Predictions of a model fitted to DFT for materials that may not exist:

crystal, space group, method, permittivity at 633 nm (ε2)
CaRhSi2 (calcium rhodium silicide), Cmcm, ML-r²SCAN, 10